Pd2Ga/BP (110) contact; ML-r2SCAN with HSE06 band edges (remark: this method failed a lab check); Schottky barrier height for electrons: 1.32 eV